Al4GeBi2Se6 (space group P2_1) by ML-r2SCAN+rVV10 -> transverse sound speed 1.8 km/s
CsCuGaF6 (space group Pnma) by ML-r2SCAN meta-GGA -> transverse sound speed 2.1 km/s
Y6ZnIn5 (space group Cmmm) by ML-r2SCAN meta-GGA -> transverse sound speed 2.1 km/s
Ca2InSnIr (space group P2_1/m) by ML-r2SCAN+rVV10 -> transverse sound speed 1.8 km/s
BaAgScSe3 (space group P2_1/m) by ML-r2SCAN meta-GGA -> transverse sound speed 2.1 km/s
Nb2Cu2Se3S3 (space group P4mm) by ML-r2SCAN meta-GGA -> transverse sound speed 2.1 km/s
Mg5Pd4Ag (space group P-3m1) by ML-r2SCAN meta-GGA -> transverse sound speed 2.0 km/s
Cs8Rb4Hg3O12 (space group P-1) by ML-r2SCAN+U -> transverse sound speed 1.4 km/s
Y2Zr6Nb2V4Zn (space group Pm) by ML-r2SCAN meta-GGA -> transverse sound speed 2.3 km/s
V5Co3 (space group Cmmm) by ML-r2SCAN meta-GGA -> transverse sound speed 3.5 km/s
Mn17Os12 (space group I-43m) by ML-r2SCAN meta-GGA -> transverse sound speed 2.5 km/s
In7CoAgPd4 (space group P1) by ML-r2SCAN meta-GGA -> transverse sound speed 1.9 km/s
Ba3TeSn2O9 (space group P-3m1) by ML-r2SCAN meta-GGA -> transverse sound speed 3.4 km/s
AlPt9In2 (space group P4/mmm) by ML-r2SCAN meta-GGA -> transverse sound speed 2.0 km/s
BaAs (space group P-6m2) by ML-r2SCAN+rVV10 -> transverse sound speed 1.9 km/s
ScNbBi (space group I4/mmm) by ML-r2SCAN meta-GGA -> transverse sound speed 1.9 km/s
CrZn4 (space group I4/m) by ML-r2SCAN meta-GGA -> transverse sound speed 2.3 km/s
Rh4Ti3Bi (space group Pm) by ML-r2SCAN meta-GGA -> transverse sound speed 2.1 km/s
TbBiZn5 (space group P4/mmm) by ML-r2SCAN meta-GGA -> transverse sound speed 1.8 km/s
Ge5B2C2N (space group C2) by ML-r2SCAN meta-GGA -> transverse sound speed 4.3 km/s
BaIrAgGe (space group P4/nmm) by ML-r2SCAN meta-GGA -> transverse sound speed 1.6 km/s
V7Ni2S2 (space group Imm2) by ML-r2SCAN meta-GGA -> transverse sound speed 3.7 km/s
ZnIn5S8 (space group F-43m) by ML-r2SCAN meta-GGA -> transverse sound speed 2.1 km/s
Eu2Pt6Sc3 (space group R-3c) by ML-r2SCAN meta-GGA -> transverse sound speed 1.9 km/s